Estimates, from a fitted model

# ML-estimated electron work function [eV]; ML-estimated formation enthalpy [eV/atom]
Ti0.9Ta0.1, 4.0, -0.01